# Machine-learning estimates for known or invented materials

compound	space group	system	method	remark	result
In$_{2}$Pd$_{5}$Ti	I4/mmm, tetragonal	-	ML-DFT (PBEsol)	-	predicted energy gap 0.00 eV
Rb2Mg2Te3	C2/c	(101) surface, from the bulk band edges	ML-r2SCAN+rVV10	-	ionization energy 4.49 eV
SiBe/a-ZrO$_{2}$	-	-	ML-r2SCAN meta-GGA	a learned potential made the glass	work per unit area to separate the interface without relaxation 2.60 J/m²
RbCl (100) on top of InSb (110)	-	-	ML-r2SCAN+rVV10	this method failed a lab check	work of separation (WoS) 0.18 J/m²
amorphous 37Al$_{2}$O$_{3}$-32Nb$_{2}$O$_{5}$-31Y$_{2}$O$_{3}$ (mol%)	-	-	ML-r2SCAN meta-GGA	a learned potential made the glass	dielectric constant κ (static) 16.8
amorphous Hf55Nb34Y11 oxide	-	-	ML-r2SCAN meta-GGA	a learned potential made the glass	dielectric constant κ (static) 20.4
AsPSe$_{6}$Ti	R3, rhombohedral	N$_\text{Se}$, in the growth that favours it most	ML-r2SCAN with HSE06 band edges	further charges may be stable	formation energy (E$_{F}$ = E$_{g}$/2) 1.93 eV
KSSe	Cmcm	-	ML-HSE06 hybrid DFT	-	electronic part of the relative permittivity (ε$_{el}$) 3.96
amorphous Si$_{0.65}$Mg$_{0.23}$Ta$_{0.12}$O$_{1.093}$N$_{0.491}$	-	-	an ML model of a learned potential	-	ρ$_{mass}$ 3.49 g/cm³
amorphous Ge$_{17}$Si$_{5}$Se$_{58}$Te$_{20}$	-	-	ML-r2SCAN+D3	a learned potential made the glass	predicted bandgap without tail states 1.50 eV
LaO$_{4}$Ta	C2/c, monoclinic	Sc$_\text{Ta}$, in the growth that favours it most	ML-r2SCAN with HSE06 band edges	further charges may be stable	formation energy (E$_{F}$ = E$_{g}$/2) -0.09 eV
Ga$_{0.25}$In$_{0.75}$P/Ge$_{0.90625}$Si$_{0.09375}$ heterojunction, coherently strained to (110)-oriented Ge	-	-	ML-HSE06 with spin–orbit coupling	this method failed a lab check	VBM of In$_{0.75}$Ga$_{0.25}$P relative to Si$_{0.09375}$Ge$_{0.90625}$ -0.81 eV
CrLa$_{11}$O$_{48}$W$_{12}$	P2/m, monoclinic	-	ML-r2SCAN+U	-	G 67 GPa
CdH$_{6}$IrRb	P312, trigonal	-	ML-r2SCAN meta-GGA	-	bulk modulus B 26.9 GPa
Ag$_{3}$Na$_{3}$O$_{2}$S$_{6}$V$_{2}$	P-1, triclinic	-	ML-r2SCAN meta-GGA	-	ε$_{s}$ 10.5
InPt$_{2}$Sr$_{2}$	P-1, triclinic	-	ML-PBEsol with spin–orbit coupling	-	electron-phonon resistivity at 300 K 42.6 μΩ cm
KTbS2	R-3m	Tb on K's site	ML-HSE06 hybrid DFT	further charges may be stable; 4f levels left out	donor level (0/1+) above E$_{v}$ 3.18 eV
Br$_{3}$CoH$_{30}$I$_{12}$N$_{6}$	R-3, rhombohedral	-	ML-HSE06 hybrid DFT	-	predicted energy gap 2.42 eV
FePd$_{6}$Pt$_{5}$	Immm, orthorhombic	-	ML-r2SCAN meta-GGA	-	predicted energy gap 0.00 eV
Pb3Sm2Sn3S12	Pmc21	-	ML-r2SCAN meta-GGA	-	hole eff. mass 1.38 m₀
SnSe$_{2}$ (0001) covered by Cs$_{2}$HgO$_{2}$ (001)	-	-	ML-r2SCAN+rVV10 with HSE06 band edges	-	VBM of Cs$_{2}$HgO$_{2}$ relative to SnSe$_{2}$ 0.45 eV
CaHfO$_{7}$Zr$_{2}$	C2, monoclinic	(100) face, from the bulk band edges	ML-r2SCAN meta-GGA	-	ionization energy 6.85 eV
Ir$_{7}$Mn$_{3}$NbSi$_{18}$Ta$_{3}$W$_{3}$	I4mm, tetragonal	-	ML-r2SCAN meta-GGA	-	formation energy from the elements -0.49 eV per atom
As$_{2}$MgSi	I-42d, tetragonal	S$_\text{As}$	ML-r2SCAN with HSE06 band edges	further charges may be stable	acceptor level (1-/0) above E$_{v}$ 1.54 eV
Mn13H11P3O3	Pc	-	ML-r2SCAN+rVV10	-	hole eff. mass 3.8 m₀
AuBa$_{9}$Na$_{3}$S$_{10}$Si$_{3}$	P3, trigonal	-	ML-r2SCAN meta-GGA	-	hole eff. mass 3.22 m₀
W3V3Ir2	Pmm2	-	ML-r2SCAN meta-GGA	-	bare plasma frequency ω$_{pl}$ 3.89 eV
VN (100) on top of Au (111)	-	-	ML-r2SCAN+rVV10	this method failed a lab check	work of separation (WoS) 1.41 J/m²
CaGd2BeSc2Si2O12	I41/acd	-	ML-r2SCAN meta-GGA	-	bulk modulus B 167 GPa
AuGe$_{32}$Zn$_{31}$	P-43m, cubic	(211) face	ML-r2SCAN meta-GGA	-	surface energy γ 0.84 J/m²
Na$_{4}$Te$_{4}$Zr	I-42m, tetragonal	-	ML-r2SCAN and r2SCAN+rVV10	-	ε$_{s}$ 7.1
film of Sb (0001) on HfSe$_{3}$ (001)	-	-	ML-r2SCAN+rVV10 with HSE06 band edges	this method failed a lab check	φ$_{Bn}$ 0.16 eV